formula & method & remark & eWF [eV] \\
\hline
MoCa on amorphous HfSiO4 & ML-r2SCAN meta-GGA & a learned potential made the glass; this method failed a lab check & 3.69 \\